At the ML-r2SCAN+rVV10 level, K₄Rb₂At₃I₃ in P4̄2m, No. 111 shows a hole effective mass mp* of 2.7 m_0.